Surrogate-model predictions

Crystal	Space group	System	Theory	Remark	Result
diamond cubic Si	Fd-3m	nitrogen interstitial defect next to a palladium substitutional	ML-predicted HSE06	-	complex binding energy (neutral pair from neutral constituents, energy cost of separating the pair) 1.4 eV
monoclinic HfO2	P21/c	S on O's site next to Y on Hf's site	estimated HSE06	shallow levels aren't counted	trap level Et − Ev (7+/5+) 0.54 eV
GaAs	F-43m	Al migration by the interstitial mechanism, zinc-blende, charge 0	ML-r²SCAN	-	migration barrier 1.29 eV
wurtzite GaN	P63mc	Cd on Ga's site next to interstitial Na	ML-estimated HSE06	-	complex binding energy ((Cd_Ga-Na_i) (q = +1) from Cd_Ga (q = 0) + Na_i (q = +1), energy cost of separating the pair) 0.21 eV
monoclinic HfO4Zr	Pc	lithium on the hafnium site next to lanthanum on the zirconium site, ordered alloy phase	ML-predicted HSE06	-	complex binding energy ((La_Zr-Li_Hf) (q = -4) from La_Zr (q = -1) + Li_Hf (q = -3), energy cost of separating the pair) -0.16 eV
beta-Si3N4	P63/m	P on Si's site next to interstitial N	ML-estimated HSE06	-	complex binding energy ((P_Si-N_i) (q = 0) from P_Si (q = +1) + N_i (q = -1), energy cost of separating the pair) 1.53 eV
rhombohedral AlLaO3	-	yttrium on the aluminum site next to sodium on the lanthanum site	ML-predicted HSE06	-	complex binding energy (neutral pair from neutral constituents, energy cost of separating the pair) 0.8 eV
C	Fd-3m	P on C's site next to interstitial F	estimated HSE06	-	complex binding energy ((P_C-F_i) (q = 0) from P_C (q = +1) + F_i (q = -1), energy cost of separating the pair) 0.97 eV
monoclinic O2Zr	-	carbon interstitial defect next to tungsten on the zirconium site	surrogate HSE06	shallow levels aren't counted	donor ionization energy (1+/0) 2.13 eV
alpha-Al2O3	R-3c	W on Al's site next to interstitial H	estimated HSE06	shallow levels aren't counted	trap level Et − Ev (1+/0) 4.5 eV
zinc-blende GaSb	F-43m	gallium-on-antimony antisite defect next to boron on the gallium site	surrogate HSE06	-	complex binding energy ((B_Ga-Ga_Sb) (q = 0) from B_Ga (q = 0) + Ga_Sb (q = 0), energy cost of separating the pair) 0.16 eV
Si2N2O	Cmc21	In on Si's site next to a vacancy of N	ML-HSE06	-	complex binding energy ((In_Si-V_N) (q = -2) from In_Si (q = -1) + V_N (q = -1), energy cost of separating the pair) 0.43 eV
4H-SiC	P63mc	B on C's site next to Zn on C's site	ML-estimated HSE06	shallow levels aren't counted	trap level Et − Ev (1+/0) 0.82 eV
cubic O3Y2	Ia-3	germanium on the yttrium site next to carbon on the oxygen site	estimated HSE06	shallow levels aren't counted	trap level Et − Ev (7+/5+) 1.35 eV
cubic BAs	F-43m	S on As's site next to a vacancy of B	estimated HSE06	-	complex binding energy ((S_As-V_B) (q = -2) from S_As (q = +1) + V_B (q = -3), energy cost of separating the pair) 2.64 eV
wurtzite OZn	P6_3mc	interstitial titanium (Ti_i) diffusion, 4+ charge state	ML-predicted HSE06	-	migration barrier 1.5 eV
monoclinic Ga2O3	-	tungsten on the gallium site next to tellurium on the oxygen site	ML-HSE06	shallow levels aren't counted	trap level Et − Ev (5+/3+) 0.8 eV
cubic Cu2O	Pn-3m	carbon interstitial defect next to fluorine on the oxygen site	ML-predicted HSE06	-	complex binding energy ((F_O-C_i) (q = +1) from F_O (q = +1) + C_i (q = 0), energy cost of separating the pair) 1.66 eV
zinc-blende CdTe	F-43m	vanadium interstitial defect next to a chromium interstitial defect	ML-estimated HSE06	-	complex binding energy ((Cr_i-vanadium_i) (q = +3) from Cr_i (q = +1) + vanadium_i (q = +2), energy cost of separating the pair) -0.24 eV
h-BN	-	sodium on the boron site next to lithium on the boron site	estimated HSE06	-	complex binding energy (EF at the CBM, energy cost of separating the pair) -1.71 eV
monoclinic GaInO4Zn	P2/m	tantalum on the zinc site next to aluminum on the gallium site, ordered alloy phase	ML-estimated HSE06	shallow levels aren't counted	trap depth Ec − Et (2+/1+) 0.25 eV
Ru	P63/mmc	C migration by the vacancy mechanism, hcp, on Ru's site, paired with a vacancy of Ru	estimated r²SCAN	-	migration barrier 1.65 eV
BeO	P63mc	P migration by the vacancy mechanism, wurtzite, on O's site, paired with a vacancy of O, charge +3	ML-predicted r²SCAN	-	migration barrier 2.67 eV
hexagonal La2O3	P-3m1	Al on La's site next to As on La's site	ML-HSE06	shallow levels aren't counted	trap level Et − Ev (3+/2+) 0.5 eV
rutile O2Sn	-	iron interstitial defect next to scandium on the tin site	surrogate HSE06	shallow levels aren't counted	trap level Et − Ev (1+/0) 2.42 eV
zinc-blende AlAs	F-43m	F on As's site next to Sn on Al's site	surrogate HSE06	-	complex binding energy (neutral pair from neutral constituents, energy cost of separating the pair) 1.5 eV
anatase (O2Ti)	-	beryllium interstitial defect next to magnesium on the titanium site	surrogate HSE06	-	complex binding energy (neutral pair from neutral constituents, energy cost of separating the pair) 5.67 eV
molybdenite (MoS2)	P6_3/mmc	niobium on the molybdenum site next to beryllium on the molybdenum site	surrogate HSE06	-	complex binding energy (neutral pair from neutral constituents, energy cost of separating the pair) 0.37 eV
diamond-cubic Ge	Fd-3m	Te on Ge's site next to Te on Ge's site	estimated HSE06	-	complex binding energy (EF at the CBM, energy cost of separating the pair) -0.13 eV
alpha-SnO	P4/nmm	K on Sn's site next to Si on Sn's site	estimated HSE06	-	complex binding energy ((K_Sn-Si_Sn) (q = 0) from K_Sn (q = -1) + Si_Sn (q = 0) + h⁺, energy cost of separating the pair) 0.43 eV
bixbyite In2O3	Ia-3	As on O's site next to interstitial Cl	surrogate HSE06	-	complex binding energy ((As_O-Cl_i) (q = +4) from As_O (q = +3) + Cl_i (q = +1), energy cost of separating the pair) -0.57 eV
zinc-blende SeZn	-	rhenium on the zinc site next to oxygen on the selenium site	ML-estimated HSE06	-	complex binding energy (neutral pair from neutral constituents, energy cost of separating the pair) 0.31 eV